Estimates, from a fitted model

Table. ML-estimated melting point T_m [K].
Ti2Ta2O9: 1942
K₉SbS₆: 1020
Li4H4Ni: 832
Zn₂Ta: 1604
Br₃OSb: 425
Hf₅Si₃: 2824
Sn₃I₂Cl₁₂: 357
Cs2FeGeO4: 1263
SiAu₂Cl₁₀: 341
Pb₄SF₆: 921
Ag₃PSe₄: 896
Tl₂Sn(SbS₃)₂: 799
Ba₂SiSe₄: 1506
CdEuSiS₄: 1343
RuO₄: 323
CaB2P2O9: 1279